Estimated by a model fitted to DFT

{"formula": "sapphire (Al2O3)", "case": "Mn_Al substitution paired with interstitial O", "xc": "ML-estimated HSE06", "remark": "shallow levels aren't counted", "0/-1 level relative to the VBM [eV]": 3.52}
{"formula": "bulk 2H-MoS2", "case": "As on Mo's site next to C on S's site", "xc": "ML-HSE06", "remark": "shallow levels aren't counted", "depth of the -1/-2 level below the CBM [eV]": 0.02}
{"formula": "InGaZnO4", "case": "interstitial P atom in the -1 charge state, ordered crystalline", "xc": "ML-HSE06", "diffusion barrier [eV]": 0.93}
{"formula": "monoclinic HfO2", "case": "O substituting for Hf next to an Y atom occupying a Hf site", "xc": "estimated HSE06", "binding energy of the neutral pair [eV]": 1.68}